Estimates, from a fitted model

# ML-estimated volume per atom V₀ [Å³]; ML-estimated Debye temperature θ_D [K]; ML-estimated formation enthalpy [eV per atom]; ML-estimated highest phonon frequency [cm^-1]
Fe₂H₃FO₃ is 9.3 447 -1.5 2731
TlMnBr₃ is 30 135 -1.1 181
Cu₃TeCaO₇ is 11.6 418 -1.5 725
ordered Ba₀.₅Ca₀.₅GeO₃ is 14.6 397 -2.6 889
CeZn₀.₀₆Hg₂.₉₄ is 24 136 -0.43 133
Pr₉Mn₄In₃O₉ is 18.7 283 -2.3 424
Ga₁₃Tl₃S₂₁ is 23 258 -0.9 424
CsCu₂H₂C₃Br₃O is 21 153 -0.54 2684
Tl₂GeAs₂ is 26 154 -0.03 263
RbPW₂O₈ is 14.8 314 -2.3 1149
K₃P₃La₂O₁₂ is 14.0 427 -3.1 1044
BaNb2Ni2O8 is 12.3 431 -2.5 873
S4SiSr2 is 24 274 -1.8 550
GdH10C2Cl3O3 is 11.8 293 -1.1 2858
InFeW₂O₈ is 11.8 389 -2.0 886
K₂W₄O₁₃ (P1̄, no. 2) is 14.3 307 -2.2 1039